- non-crystalline Ge82Sb7S11: ML-r2SCAN+rVV10 (remark: a learned potential made the glass) formation energy E_f 0.13 eV per atom
- non-crystalline As30Se40S30: ML-r2SCAN+rVV10 (remark: a learned potential made the glass) mass density (ρ) 3.73 g cm⁻³